Estimated by a model fitted to DFT

ML-predicted r2SCAN+rVV10 run on cubic NbC(100)/rhombohedral NaHoS₂(101̄1) interface (remark: this method failed a lab check: work of separation) finished: ideal work of separation = 0.6 J m-2
ML-predicted r2SCAN+rVV10 run on trigonal Ti₂O(0001)/rhombohedral B₆P(0001) interface (remark: this method failed a lab check: work of separation) finished: ideal work of separation = 5.72 J m-2
ML-predicted r2SCAN+rVV10 run on tetragonal VNi₃(001)/tetragonal Mo₂B(001) interface finished: ideal work of separation = 5.95 J m-2
ML-predicted r2SCAN+rVV10 run on MoB₂(101̄4)–K(110) interface (remark: this method has passed no lab check, and failed one on pairs that react) finished: ideal work of separation = 1.3 J m-2